Machine-learning estimates, not calculations

compound; space group; system; theory; result
HZO; Pc, No. 7; F_O-Ba_Zr pair, ordered alloy; estimated HSE06 hybrid DFT; binding energy (positive if they attract) (Ba_Zr(-2) + F_O(+1) → Ba_Zr–F_O(-1)) 0.8 eV
MgO; Fm-3m; Li on Mg's site next to interstitial Cr; ML-HSE06 hybrid DFT; binding energy (positive if they attract) (Li_Mg(-1) + Cr_i(+2) → Li_Mg–Cr_i(+1)) 1.45 eV
wurtzite gallium(III) nitride; -; Feᵢ-O_N pair; ML-HSE06 hybrid DFT; binding energy (positive if they attract) (O_N(+1) + Fe_i(+2) → O_N–Fe_i(+3)) -1.31 eV
zinc-blende cadmium telluride; F4̄3m, No. 216; Teᵢ-Se_Te pair; surrogate HSE06 hybrid DFT; binding energy (positive if they attract) (between neutral defects) 0.33 eV
α-quartz SiO2; P3221; interstitial Cu next to interstitial Li; surrogate HSE06 hybrid DFT; binding energy (positive if they attract) (Cu_i(-1) + Li_i(+1) → Cu_i–Li_i(0)) 1.95 eV
rutile germanium oxide; -; Na_Ge-Fe_Ge pair; ML-predicted HSE06 hybrid DFT; binding energy (positive if they attract) (between neutral defects) 1.28 eV
B4 zinc(II) oxide; -; Ge_Zn-Al_Zn pair; estimated HSE06 hybrid DFT; binding energy (positive if they attract) (Al_Zn(+1) + Ge_Zn(+1) → Al_Zn–Ge_Zn(+2)) -0.58 eV
4H-SiC; P63mc; S on C's site next to interstitial Li; estimated HSE06 hybrid DFT; binding energy (positive if they attract) (Fermi level at the valence band's top) -0.82 eV
zinc-blende ZnSe; -; V_Se-As_Se pair; estimated HSE06 hybrid DFT; binding energy (positive if they attract) (Fermi level at mid-gap) 0.82 eV
β-gallia; -; Y_Ga-Mg_Ga pair; ML-estimated HSE06 hybrid DFT; binding energy (positive if they attract) (Fermi level at the conduction band's bottom) 0.04 eV
zinc-blende InP; F-43m; Sn on In's site next to interstitial F; ML-predicted HSE06 hybrid DFT; binding energy (positive if they attract) (Sn_In(+1) + F_i(-1) → Sn_In–F_i(0)) 0.42 eV
monoclinic hafnium dioxide; -; Crᵢ-Ta_Hf pair; ML-predicted HSE06 hybrid DFT; binding energy (positive if they attract) (Ta_Hf(0) + Cr_i(-1) → Ta_Hf–Cr_i(-1)) 0.61 eV